Surrogate-model predictions for known or invented materials (not simulated directly)

Compound, Space group, Method, Cohesive energy [eV/atom]
Co3RuN4, P-43m, ML-r2SCAN, 4.8
Li2Rh2Zn2Hg, I4/mmm, ML-r2SCAN, 2.8
La2TiN2, C2/m, ML-r2SCAN, 5.8
Ba3MgGeP4, I222, ML-r2SCAN, 3.9